Task: estimate the ML-DFT-r2SCAN result for monoclinic TaON (space group P21/c) (remark: without LO-TO splitting).
Answer: maximum zone-center phonon frequency (no LO-TO splitting) 843 cm⁻¹

Task: estimate the ML-DFT-r2SCAN result for monoclinic RhSi (space group P21/c) (remark: without LO-TO splitting).
Answer: maximum zone-center phonon frequency (no LO-TO splitting) 429 cm⁻¹

Q: What does ML-DFT-r2SCAN give for monoclinic Ba2LaF7 (space group Cm) (remark: without LO-TO splitting)?
A: The maximum zone-center phonon frequency (no LO-TO splitting) is 392 cm⁻¹.

Task: estimate the ML-DFT-r2SCAN result for Ag2Zn3O4 (space group R-3m) (remark: without LO-TO splitting).
Answer: maximum zone-center phonon frequency (no LO-TO splitting) 598 cm⁻¹